Estimates for ideal, clean interfaces

1. P-3m1 Nd2O2Se(0001) on F-43m AlAs(110): ML-estimated r²SCAN+rVV10 work of separation 0.83 J/m²
2. cobalt aluminide (110)/rhombohedral perovskite-type lanthanum aluminate (10−10): ML-estimated r²SCAN+rVV10 (remark: this method failed a lab check: a work of adhesion's change between two substrates) work of separation 1.11 J/m²